Calculated results with some random noise added

| crystal | system | theory | remark | fixed-charge binding energy for Zn_Al(-1) + v_Al(-2) → Zn_Al–v_Al(-3) [eV] |
|---|---|---|---|---|
| α-Al2O3 | empty Al lattice site immediately neighbouring the Zn-on-Al substitution | approximate HSE06 | Zn_Al–v_Al can rearrange into a lower defect; v_Al can rearrange into a lower defect | -0.45 |